Machine-learning estimates, not calculations

With surrogate r2SCAN+rVV10, we obtain for the hexagonal Hf5Ge3(10-11)/rhombohedral RbTmS2(10-14) interface (remark: this method failed a lab check: work of separation) a work of separation of 1.64 J/m².
Calculations on R-3m Pt2Te3(0001) on C2/m Nb6C5(110) with surrogate r2SCAN+rVV10 yield a work of separation of 1.7 J/m².
With surrogate r2SCAN+rVV10, we obtain for I41/amd ThCl4(101) on P42/mnm MgH2(101) a work of separation of 0.38 J/m².
Calculations on I41/amd YSi2(101) on Pm-3m PrMg(110) with surrogate r2SCAN+rVV10 yield a work of separation of 2.19 J/m².
With surrogate r2SCAN+rVV10, we obtain for the rhombohedral antimony telluride (0001)/trigonal hafnium diselenide (0001) interface a work of separation of 0.24 J/m².
With surrogate r2SCAN+rVV10, we obtain for the orthorhombic palladium monosilicide (111)/rhombohedral RbDyO2(10-11) interface (remark: this method failed a lab check: work of separation) a work of separation of 1.57 J/m².
With surrogate r2SCAN+rVV10, we obtain for the hexagonal NdGa2(10-12)/tetragonal tin monoxide (001) interface (remark: this method failed a lab check: work of separation) a work of separation of 0.95 J/m².
Calculations on P-3m1 CaZn2P2(10-11) on Fd-3m Ge(100) with surrogate r2SCAN+rVV10 yield a work of separation of 0.85 J/m².
With surrogate r2SCAN+rVV10, we obtain for the tetragonal neodymium oxybromide (001)/tetragonal bismuth oxyselenide (112) interface a work of separation of 0.26 J/m².
With surrogate r2SCAN+rVV10, we obtain for I4/mmm Pt2Si(112) on Pm-3m RuAl(100) a work of separation of 4.07 J/m².
Calculations on P63/mmc Hf(0001) on Fd-3m SrPd2(111) with surrogate r2SCAN+rVV10 yield a work of separation of 2.63 J/m².
With surrogate r2SCAN+rVV10, we obtain for the orthorhombic iridium monosilicide (011)/trigonal magnesium iodide (0001) interface (remark: this method failed a lab check: work of separation) a work of separation of 0.32 J/m².